Rough figures, taken from calculations and perturbed at random.

The approximate r2SCAN+rVV10 with HSE06 band edges value of the Φ_Bp for a hexagonal MoC(11-20) contact to hexagonal MoSe2(0001) (remark: this method failed a lab check: a barrier's change between two metals on one substrate) is about 0.9 eV.
Estimated interfacial work of separation for a Ti(0001) coating on YF3(001) (remark: this method failed a lab check: a work of adhesion's change between two substrates) (approximate r2SCAN+rVV10): 1.23 J m-2.
The approximate r2SCAN data give the upper bound for the barrier height of long-range 3-D migration for diffusion of Sn-site Ga via Sn vacancies in rutile O2Sn (q=-5) (remark: r2SCAN's barrier changed by -0.32 eV from the smaller supercell to the larger, so it may not be converged in the cell's size; The guest and the vacancy have formal charges of one sign, so they may repel, and be kept together only by the definition) as about 2.1 eV.
For the ΔE_c (top layer relative to the bottom layer) of 1L-MoTe2/1L-WTeS, approximate r2SCAN+rVV10 with HSE06 band edges yields 0.5 eV.
Modelling Ga interstitial migration in SeZn (q=+1) with approximate r2SCAN, one finds that the migration energy (E_m) for three-dimensional transport is about 0.33 eV.
For reference, the approximate HSE06 metastable (0/-) thermodynamic transition level below the conduction band edge for the P_Si-Va_Si associate in HfO4Si (I4_1/amd, #141) (remark: P_Si–v_Si can rearrange into a lower defect) is about 4.4 eV.
[approximate r2SCAN] The (2+/+) thermodynamic transition level above the valence band edge for the Va_O-Va_O associate in wurtzite BeO is 2.82 eV.
Evaluating the ΔE_c (second layer relative to the first layer) for the Si0.6875Ge0.3125/Si0.9375Sn0.0625 heterojunction on a (001) Si substrate with approximate HSE06 + spin-orbit coupling gives about 0.25 eV.
Note on the B_Si-N_C associate in 3C-CSi: E_b (neutral pair from neutral constituents, positive means attraction) with approximate HSE06 is 2.65 eV.
Approximate r2SCAN single-vacancy formation energy for diffusion of Cu-site Ru via Cu vacancies in Cu: about 1.26 eV.
The predicted dopant segregation energy referenced to the bulk for a-Ni0.50Ge0.50/Ge contact sample #3 with Ge-site C in the film (site #1, neighbors 3 × Ni, 2 × Ge), using approximate r2SCAN (VASP, relaxed), is -0.14 eV.
Going by approximate r2SCAN, the (2-/3-) thermodynamic transition level above the valence band edge for a vacancy of O next to a vacancy of Zr in monoclinic ZrO2 (P21/c) should be about 3.99 eV.
Method: approximate r2SCAN; property: E_seg (relative to bulk Si0.5Ge0.5); structure: the O interstitial at the interface between Si0.5Ge0.5 and the Si(110) substrate (1.19×10¹⁴ per cm²) (remark: the alloy is an ordered stand-in); value: about 0.01 eV.
